Estimates, from a fitted model

For each compound: ML-estimated coefficient of thermal conductivity [W m⁻¹ K⁻¹]; ML-estimated indentation hardness [GPa]; ML-estimated formation enthalpy [eV atom⁻¹]
Co1 O7 Sb1 Sm3 1.4 7.1 -2.9
VHO<sub>2</sub> 8 9.5 -2.0
Ca3Y4O9 3.1 7.4 -3.7
TlGe3AsSe2S6 0.75 1.24 -0.37
SnMnMgO<sub>4</sub> 5.7 7.6 -2.3
NiCe<sub>6</sub>Sb<sub>2</sub> (P-62m, No. 189) 1.2 2.72 -0.74
Zr<sub>0.58</sub>Ti<sub>0.42</sub>S<sub>3</sub> 3.4 3.31 -1.5
AgErS<sub>2</sub> (Fm-3m, No. 225) 1.2 1.53 -1.5
Mg0.46Tm0.001Mo1.539O4 4.3 8.8 -2.2
NiBa<sub>2</sub>Se<sub>3</sub> 0.8 2.04 -1.6
Sr<sub>2</sub>CaP<sub>2</sub> 2.5 2.82 -1.3
Mo<sub>0.39</sub>Ta<sub>0.61</sub>Se<sub>2</sub> 4.4 3.03 -0.8
SnMnSe<sub>3</sub> 1.6 1.67 -0.59
neodymium pyrogermanate 2.2 7.8 -2.9
GaCd<sub>3</sub>P<sub>3</sub> 2.4 3.54 -0.26
CdSr<sub>2</sub>Sb<sub>2</sub> (P6<sub>3</sub>/mmc, No. 194) 1.0 2.31 -0.9